Bi3Pd on amorphous SiO2 by ML-r2SCAN (remark: a learned potential made the glass) -> ideal work of separation with unrelaxed surfaces 0.04 J/m2